A machine-learned model estimated all of the following values to approximate the stated functional; they are not calculations or measurements. Some random noise has been added.

This section concerns the vacancy-centred Al2V cluster in diamond-cubic germanium (Fd-3m, cubic) after capturing the Cl_i defect, whose trapping energy (energy released when the neutral cluster binds one more neutral interstitial) in ML-estimated HSE06 is 3.8 eV.
ML-estimated r²SCAN+rVV10 predicts the relaxed work of separation for Mo(110) deposited over a sheet density of 1.4e15 N atoms per cm² on orthorhombic perovskite-structured LaScO3(010) (remark: this method failed a lab check: a work of adhesion's change between two substrates) to be 1.2 J/m².
In the case of the first-neighbour pair formed by a single Mo adatom and the Bi_Se substitutional defect in single-layer MoSe2, the complex binding energy (sum of the two neutral formation energies minus that of the neutral pair) from ML-estimated HSE06 is about 1.35 eV.
As for an extra H atom between lattice sites held at the vacancy-centred Al4V cluster in diamond-cubic Ge (Fd-3m), the trapping energy (energy released when the neutral cluster binds one more neutral interstitial) with ML-estimated HSE06 comes out at 1.4 eV.
Note that the ML-estimated HSE06 binding energy (positive if they attract) (between neutral defects) for a nearest-neighbor V_S–Zn_Mo pair in molybdenite (molybdenum(IV) sulfide) (No. 194) is 1.9 eV.
Modelling In(101) in contact with TaN-terminated ε-Fe2N-structured Ta2N(11-21) across an interface containing Zr at an areal density of 10.8 nm^-2 (remark: not checked against measurements) with ML-estimated r2SCAN, one finds that the relaxed work of separation (cost per unit area of detaching the film, with the impurity on the more favourable face) is 2.4 J/m².
Note on the Ga(Ge)-Li(Ge) associate in zincblende Si0.5Ge0.5 (alloy in an ordered configuration): Eb for neutral defects (positive if bound) with ML-estimated HSE06 is 0.6 eV.
With ML-estimated HSE06, the defect-pair binding energy for an extra vanadium atom on the monolayer paired with substitutional Ge on the Te site at nearest-neighbour distance in single-layer MoTe2 (remark: all defects neutral) is about 0.9 eV.
The table lists the ML-estimated r2SCAN energy of segregation (dopant at the optimal interface site minus dopant in the semiconductor) for Mg on a host lattice site at the Ge(100) face beneath a layer of IrSn (remark: an idealized interface) as -1.5 eV.
Note on Sr(001) in contact with orthorhombic perovskite-structured LaScO3(100) across an interface containing 2.9e14 F atoms per square centimetre (remark: this method failed a lab check: a work of adhesion's change between two substrates): relaxed separation work (lower of the values for leaving the impurity on the film or on the substrate) with ML-estimated r²SCAN+rVV10 is 1.15 J/m².
The ML-estimated r²SCAN+rVV10 value of the separation energy per unit area (after relaxation, impurity kept on the side that minimizes the energy) for Al3Sc(111) in contact with rhombohedral oxyfluoride-structured YOF(0001) across an interface containing 8.1 atoms of B per square nanometre (remark: this method failed a lab check: a work of adhesion's change between two substrates) is 0.6 J/m².
ML-estimated r2SCAN puts the segregation energy (best interface site versus semiconductor bulk, negative values favour pile-up) for an interface between RhGe (MnP type) and Ge(100) containing an interstitial Al atom (remark: an idealized interface) at about -2.8 eV.
The predicted segregation energy (minimum dopant energy over interface sites minus its energy within the semiconductor) for the Ni_i defect placed at the a-La2O3-on-Ge(100) interface (remark: an idealized interface; a learned potential made the glass), using ML-estimated r2SCAN, is -0.85 eV.
